Estimates for ideal, clean interfaces

1. cubic AuZn(100)/orthorhombic BaPdS2(110) interface: estimated r2SCAN+rVV10 (remark: this method failed a lab check: work of separation) work of interfacial separation 1 J/m2